Task: estimate the ML-DFT (r2SCAN) result for Mg29Ti6BiN4 (space group P2/m).
Answer: density 2.71 g/cm³

Q: What does ML-DFT (r2SCAN) give for Ti5VCrBi (space group No. 38)?
A: The density is 6.61 g/cm³.

Q: What does ML-r2SCAN+U give for CoIr2F8 (space group No. 14)?
A: The formation energy with spin-orbit coupling is -1.77 eV/atom.

Q: What does ML-DFT (r2SCAN) give for La8Zn2Ge (space group No. 12)?
A: The reflectance (450 nm) is 63.1 %.

Task: estimate the ML-r2SCAN+rVV10 result for P6/mmm AlB2(10-12) on 4H SiC(10-10), fit 3.
Answer: shortest distance across 1.76 Å

Task: estimate the ML-DFT (r2SCAN) result for Cu2NiSiSe4 (space group No. 42).
Answer: longitudinal sound speed 4.54 km/s

Q: What does ML-DFT (r2SCAN) give for MgInCuNi6IrPt (space group No. 8)?
A: The spin polarisation of current is 41 %.

Task: estimate the ML-r2SCAN + SOC result for Cs2Cd5TeSe4O4 (space group No. 8).
Answer: r2SCAN gap with the coupling 1.66 eV